# Output of a DFT surrogate for materials that may not exist

tetragonal HgAl2SiSb4 (110) [I-4] by ML-r²SCAN → ionisation energy 5.0 eV